A fitted model's guesses (not simulated directly).

ML-HSE06 gives SnHo2Se4 in Pnma (remark: 4f levels left out) a predicted band gap of 2.1 eV. ML-r2SCAN predicts that HfTiO4 (hafnium titanate) in P-1 has a mean linear CTE at room temperature of 6 ppm/K. ML-r2SCAN gives BaAg4P10 in R3m an average electron effective mass of 0.3 m0. ML-PBEsol predicts that the (101) surface plane of TiCr3O in P4/mmm has a work function of 3.9 eV. ML-r2SCAN gives a CoSi/AlSb(110) Schottky contact an interfacial energy γ of 1.5 J m⁻². ML-r2SCAN predicts that a-(MgO)0.78(ZnO)0.12(GeO2)0.1 (remark: a learned potential made the glass) has a low-frequency dielectric constant of 10. ML-r2SCAN+rVV10 gives YRhOsS5 in P3 a predicted band gap of 0.0 eV. ML-r2SCAN predicts that the (203) surface of V2HfN3 in Pnma has a work function of 2.9 eV. ML-r2SCAN+rVV10 predicts that Co(0001) on RuO2(100) (rutile structure) (remark: this method failed a lab check) has a work of separation W_sep of 2.7 J m⁻². ML-r2SCAN+rVV10 predicts that SrMn2P2 in I4/mmm has a mh of 1.0 m0. ML-r2SCAN+rVV10 gives 2L-TcTe2 (remark: this method failed a lab check) an ideal work of separation of 0.33 J m⁻². ML-r2SCAN+rVV10 predicts that InGaCuAg in Fm-3m has a G of 16 GPa. ML-HSE06 predicts that LiSrRhH6 in F-43m has an ion-clamped dielectric constant of 3.7. ML-r2SCAN with HSE06 band edges gives HfGe2 on CdS(000-1) (remark: this method failed a lab check) an electron injection barrier of 0.4 eV. ML-r2SCAN+rVV10 gives the (100) surface plane of CoNiP2 in Pmc21 a work function of 5.2 eV. ML-r2SCAN+rVV10 with HSE06 band edges gives the Mo(110)/BaO(110) interface an electron injection barrier of 0.0 eV.